{"formula": "Li10Yb15Cu3", "sg": "P63/mcm", "xc": "ML-r2SCAN", "shear modulus [GPa]": 12.1}